Compound, Theory, Remark, Result
cubic KCl(100)/cubic Xe(100) heterojunction, ML-r2SCAN+rVV10 with HSE06 band edges, -, CBO (KCl relative to Xe) 0.42 eV
cubic SiGe(110)/cubic GaP(110) heterojunction, ML-r2SCAN+rVV10 with HSE06 band edges, -, CBO (SiGe relative to GaP) -0.38 eV
tetragonal AlInP₂(100) [zincblende (110)]/cubic HfO₂(111) heterojunction, ML-r2SCAN+rVV10 with HSE06 band edges, -, CBO (AlInP₂ relative to HfO₂) -0.30 eV
orthorhombic LaInO₃(110)/tetragonal Pr₂O₂Te(101) heterojunction, ML-r2SCAN+rVV10 with HSE06 band edges, 4f levels left out, CBO (LaInO₃ relative to Pr₂O₂Te) -0.48 eV
cubic BeS(111)B/orthorhombic LiC(112) heterojunction, ML-r2SCAN+rVV10 with HSE06 band edges, -, CBO (BeS relative to LiC) 0.84 eV
cubic Xe(111)/antifluorite Li₂O(111) heterojunction, ML-r2SCAN+rVV10 with HSE06 band edges, -, CBO (Xe relative to Li₂O) -2.87 eV
trigonal MgCl₂(0001)/tetragonal SrAu₂O₄(112) heterojunction, ML-r2SCAN+rVV10 with HSE06 band edges, -, CBO (MgCl₂ relative to SrAu₂O₄) 1.97 eV
orthorhombic Ca₃SiO(110)/trigonal TiS₂(0001) heterojunction, ML-r2SCAN+rVV10 with HSE06 band edges, -, CBO (Ca₃SiO relative to TiS₂) 0.40 eV
orthorhombic MgSiN₂(010)/trigonal Se(101̄0) heterojunction, ML-r2SCAN+rVV10 with HSE06 band edges, -, CBO (MgSiN₂ relative to Se) 2.80 eV
chalcopyrite AgAlTe₂(103)/rhombohedral InSe(0001) heterojunction, ML-r2SCAN+rVV10 with HSE06 band edges, -, CBO (AgAlTe₂ relative to InSe) 0.97 eV
"cubic BaSnO₃(100)/tetragonal SnO₂(100) heterojunction, coincidence cell 3", ML-r2SCAN+rVV10 with HSE06 band edges, -, CBO (BaSnO₃ relative to SnO₂) 0.24 eV
cubic GeTe(100)/zircon-type HfSiO₄(100) heterojunction, ML-r2SCAN+rVV10 with HSE06 band edges, -, CBO (GeTe relative to HfSiO₄) -2.18 eV
rhombohedral PrAlO₃(011̄2)/rhombohedral Ba₂BiSbO₆(011̄2) heterojunction, ML-r2SCAN+rVV10 with HSE06 band edges, 4f levels left out, CBO (PrAlO₃ relative to Ba₂BiSbO₆) 1.65 eV
cubic GeTe(100)/rhombohedral Al₂O₃(011̄2) heterojunction, ML-r2SCAN+rVV10 with HSE06 band edges, -, CBO (GeTe relative to Al₂O₃) -3.68 eV
pyroxene-type BiGaO₃(001)/trigonal Mg₃Nb₆O₁₁(101̄0) heterojunction, ML-r2SCAN+rVV10 with HSE06 band edges, -, CBO (BiGaO₃ relative to Mg₃Nb₆O₁₁) -0.45 eV
tetragonal MgH₂(101)/orthorhombic SrGd₂O₄(100) heterojunction, ML-r2SCAN+rVV10 with HSE06 band edges, 4f levels left out, CBO (MgH₂ relative to SrGd₂O₄) -0.43 eV
rhombohedral GaF₃(011̄2)/SiO₂(110) [I4̄2d] heterojunction, ML-r2SCAN+rVV10 with HSE06 band edges, -, CBO (GaF₃ relative to SiO₂) -1.91 eV
rhombohedral CdCN₂(011̄2)/monoclinic YNbO₄(221̄) heterojunction, ML-r2SCAN+rVV10 with HSE06 band edges, -, CBO (CdCN₂ relative to YNbO₄) 0.34 eV
P-3m1 Ge2Sb2Te5(0001) on F-43m SiGe(110), ML-r2SCAN+rVV10 with HSE06 band edges, -, CBO (Ge₂Sb₂Te₅ relative to SiGe) -0.62 eV
orthorhombic Ca₂Si(011)/tetragonal ZrO₂(001) heterojunction, ML-r2SCAN+rVV10 with HSE06 band edges, -, CBO (Ca₂Si relative to ZrO₂) -0.25 eV
orthorhombic ZnGeN₂(100)/cubic CdTe(100) heterojunction, ML-r2SCAN+rVV10 with HSE06 band edges, -, CBO (ZnGeN₂ relative to CdTe) 1.07 eV
"rock-salt KI(100)/cubic Ge(110) heterojunction, coincidence cell 2", ML-r2SCAN+rVV10 with HSE06 band edges, -, CBO (KI relative to Ge) 1.66 eV
tetragonal Ba₂CaWO₆(110)/cubic Cu₃NbS₄(100) heterojunction, ML-r2SCAN+rVV10 with HSE06 band edges, -, CBO (Ba₂CaWO₆ relative to Cu₃NbS₄) 0.69 eV
Pnma GeS(001) on P63mc CdSe(11-20), ML-r2SCAN+rVV10 with HSE06 band edges, -, CBO (GeS relative to CdSe) 1.07 eV
tetragonal Ca₄As₂O(101)/cubic Mg₂Ge(110) heterojunction, ML-r2SCAN+rVV10 with HSE06 band edges, -, CBO (Ca₄As₂O relative to Mg₂Ge) 0.59 eV
"tetragonal CuBSe₂(101)/orthorhombic Y₃TaO₇(100) heterojunction, coincidence cell 3", ML-r2SCAN+rVV10 with HSE06 band edges, -, CBO (CuBSe₂ relative to Y₃TaO₇) -0.62 eV
monoclinic PrCuS₂(001)/kesterite Cu₂ZnSnS₄(100) heterojunction, ML-r2SCAN+rVV10 with HSE06 band edges, 4f levels left out, CBO (PrCuS₂ relative to Cu₂ZnSnS₄) 0.70 eV
loellingite FeAs₂(010)/SiO₂(100) [P4₁2₁2] heterojunction, ML-r2SCAN+rVV10 with HSE06 band edges, -, CBO (FeAs₂ relative to SiO₂) -3.23 eV
4H SiC(11-20) on R-3c Ga2O3(01-12), ML-r2SCAN+rVV10 with HSE06 band edges, -, CBO (SiC relative to Ga₂O₃) 1.14 eV
P4/nmm AgLaOS(001) on C2/m In2Si2O7(010), ML-r2SCAN+rVV10 with HSE06 band edges, -, CBO (AgLaOS relative to In₂Si₂O₇) -0.22 eV
rhombohedral KLaO₂(0001)/zinc-blende ZnTe(110) heterojunction, ML-r2SCAN+rVV10 with HSE06 band edges, -, CBO (KLaO₂ relative to ZnTe) 4.27 eV
"R-3m NaLuS2(10-14) on Fm-3m Mg2Sn(110), fit 4", ML-r2SCAN+rVV10 with HSE06 band edges, -, CBO (NaLuS₂ relative to Mg₂Sn) 0.32 eV